hexagonal BaMg$_{10}$AlZn$_2$Pd (P$\bar{6}$m2, No. 187) by ML-r2SCAN meta-GGA => interband imaginary permittivity ε″ at 0.5 eV 103
orthorhombic ZrMn$_3$Ge$_2$B$_3$ (Pnma, No. 62) by ML-r2SCAN meta-GGA => vibrational contribution to the free energy at 1000 K -235 meV/atom